Calculated results with some random noise added

According to approximate HSE06, one Cu atom in an interstitial position in the first coordination shell of S substituting for O in monoclinic HfO2 (remark: the host may rearrange around S_O–Cu_i(+8); S_O–Cu_i(+8) may not be converged; S_O–Cu_i(+7) may not be converged; the host may rearrange around S_O–Cu_i(+7); a level of S_O–Cu_i may be missing) has a transition level for +8/+7 relative to the VBM of 0.78 eV.